# Estimates from a network trained on simulations for known or invented materials (not calculations)

We ran ML-r2SCAN meta-GGA on Y2MgPd3Al4 in I41/amd and found that its cohesive energy of the solid is 4.41 eV atom⁻¹.
We ran ML-r2SCAN+U on Nb3Sb(AsO4)6 in P1 and found that its elastic tensor component C33 is 71 GPa.
We ran ML-r2SCAN+U on orthorhombic yttrium nickel iron oxide Y4NiFe3O12 in Ccce and found that its elastic modulus is 209 GPa.
We ran ML-DFT (PBEsol) on LaAu5S4 in P-1 and found that its D_calc is 9.2 g/cm3.
When tetragonal zinc cobalt rhodium oxide ZnCoRhO4 in P4122 is calculated with ML-r2SCAN meta-GGA, the TD is 502 K.
We ran ML-r2SCAN+rVV10 on germanium-antimony-selenium glass (33 at.% Ge, 27 at.% Sb and 40 at.% Se) (remark: a learned potential made the glass) and found that its average bond length is 2.584 Å.
We ran ML-r2SCAN meta-GGA on orthorhombic HfLa2NiRh2In3 in Amm2 and found that its first (lowest) plasmon energy is 12.9 eV.
When a neutral Sc vacancy (V(Sc)) in tetragonal K3Sc2Cr2As2O5 in I4/mmm (Sc-rich regime) is calculated with ML-r2SCAN meta-GGA, the total moment difference (final − initial) is -0.70 Bohr magnetons.